Please note that all values here are machine-learned estimates of the indicated method's results, not actual calculations or measurements. Some random noise has been added.

According to ML-r²SCAN+rVV10, the relaxed work of separation (cost per unit area of detaching the film, with the impurity on the more favourable face) for a layer of Ag(111) on a substrate of VN(001) with a sheet density of 4.8e14 P atoms per cm² sandwiched between them (remark: this method has passed no lab check, and failed one on pairs that react) equals 1.06 J/m².
Question: For the Bi(0001)/Sc-terminated ScB2(0001) stack with H at a coverage of 0.71 ML between the layers (remark: this method has passed no lab check, and failed one on pairs that react), what is the relaxed interfacial work of separation in ML-r²SCAN+rVV10? Answer: about 1.0 J/m².
With ML-DFT-HSE06, the binding energy Eb (neutral pair from neutral constituents, positive means attraction) for a defect pair of a monovacancy and Zr at an interstitial site in diamond-cubic Ge is 2.5 eV.
Property: interface segregation energy; system: the In-on-Si substitution at the interface that Si(001) forms with VH2 (remark: an idealized interface); ML-DFT-r2SCAN value: about -1.8 eV.
[ML-DFT-r2SCAN] The solute segregation energy (energy with the dopant at its preferred interface site less that with it in the semiconductor) for the PdCu3/Si(111) interface with the P_Si substitutional defect (remark: an idealized interface) is about -1.0 eV.
When Hf(0001) on LiCl(001) with 7.0e14 P atoms per square centimetre trapped beneath the film (remark: this method failed a lab check: a work of adhesion's change between two substrates) is treated with ML-r²SCAN+rVV10, the relaxed interfacial work of separation is 0.5 J/m².
